{"compound": "titanium hafnium nitride (Ti₅HfN₅)", "space_group": "C2/m", "method": "ML-r2SCAN", "elastic constant C12 [GPa]": 134}
{"compound": "Zr₃Ti₂Ge₂Te₄", "space_group": "R-3m", "method": "ML-r2SCAN+rVV10", "elastic constant C12 [GPa]": 42}
{"compound": "rhodium lead ruthenium oxide (RhPbRuO₆)", "space_group": "P4₂nm", "method": "ML-r2SCAN", "elastic constant C12 [GPa]": 191}
{"compound": "Mn₂Zn₆In₆SiAu", "space_group": "P2", "method": "ML-r2SCAN", "elastic constant C12 [GPa]": 47}
{"compound": "intermetallic Al₂V₃W₂Au", "space_group": "P-4m2", "method": "ML-r2SCAN", "elastic constant C12 [GPa]": 105}
{"compound": "scandium indium silicide (ScIn₂Si)", "space_group": "P4/mmm", "method": "ML-r2SCAN", "elastic constant C12 [GPa]": 58}
{"compound": "Cu₂P₃N₃", "space_group": "P2₁", "method": "ML-r2SCAN", "elastic constant C12 [GPa]": 96}
{"compound": "C₂₈H₁₆Ag₂F₈N₂O₁₀", "space_group": "P-1", "method": "ML-r2SCAN+rVV10", "elastic constant C12 [GPa]": 14}
{"compound": "SrCoSn2", "space_group": "P4/mmm", "method": "ML-r2SCAN", "elastic constant C12 [GPa]": 29}
{"compound": "LaCuO₄", "space_group": "P-1", "method": "ML-r2SCAN+U", "elastic constant C12 [GPa]": 74}
{"compound": "intermetallic Fe₃Pt₂PdSn₃", "space_group": "P-62m", "method": "ML-r2SCAN", "elastic constant C12 [GPa]": 128}
{"compound": "Zn₅Tl₂SrTeS₈", "space_group": "P-3m1", "method": "ML-r2SCAN+rVV10", "elastic constant C12 [GPa]": 43}
{"compound": "Mg2Al4Zn2GaSi", "space_group": "C2/m", "method": "ML-r2SCAN", "elastic constant C12 [GPa]": 51}
{"compound": "silver aluminum bismuth selenide (Ag₂AlBiSe₄)", "space_group": "C2/c", "method": "ML-r2SCAN", "elastic constant C12 [GPa]": 35}
{"compound": "CuN₂Te", "space_group": "P-1", "method": "ML-r2SCAN+rVV10", "elastic constant C12 [GPa]": 10}
{"compound": "intermetallic Y₃BaRh₄", "space_group": "R-3m", "method": "ML-r2SCAN", "elastic constant C12 [GPa]": 68}